# Properties predicted by machine learning for real and hypothetical materials

[ML-DFT-r2SCAN] 91.3PbO–8.7La2O3 glass (mol%) (remark: a learned potential made the glass): static dielectric constant ε0 = 19.2
[ML-DFT-r2SCAN] YMg7Cu5 (P-1): plasma frequency = 4.29 eV
[ML-r²SCAN+rVV10] Ge25Ga7Te68 glass (remark: a learned potential made the glass): Young's modulus E = 22.3 GPa
[ML-r²SCAN with HSE06 band edges] NbAl3/InGaAs2(001) Schottky junction (remark: this method failed a lab check): Schottky barrier Φn = -0.18 eV
[ML-DFT-r2SCAN] Cd11TcAs8N16 (P21/m): electron effective mass = 1.11 m_0
[ML-DFT-r2SCAN] amorphous Hf50Ni39Al11 oxide (remark: a learned potential made the glass): static dielectric constant ε0 = 16.5
[ML-DFT-r2SCAN] largely disordered AlAu on amorphous Al2O3 with 2 O/nm² between them (remark: a learned potential made the glass; this method failed a lab check): effective work function = 4.03 eV
[ML-r²SCAN+rVV10] Ag2MgSnS4 (P-42m), Ag_Mg + Mg_Ag antisite pair, charge: 0: energy required to interchange two atoms on nearby lattice sites = 0.17 eV
[ML-HSE06 + spin-orbit coupling] In0.875Ga0.125As/In0.5Al0.5As0.625P0.375 on InAs(001) (remark: this method failed a lab check): conduction band offset Ec(In0.5Al0.5As0.625P0.375) − Ec(In0.875Ga0.125As) = 0.79 eV
[ML-DFT-r2SCAN] SrLa4Se5 (C2/m), (131) surface: surface energy σ = 0.52 J m⁻²
[ML-DFT-r2SCAN] Nb3AuAl3 (Cmcm): bulk modulus = 166 GPa
[ML-r²SCAN+rVV10] Pt3Sn(111)–ScN(001) interface (remark: this method failed a lab check): interface separation energy = 1.76 J m⁻²